Neural-network predictions for possibly hypothetical materials (not calculations)

## ZrNbN2 [R3m]
ML-DFT-PBEsol results
electron-phonon resistivity at 300 K: 38.5 micro-ohm cm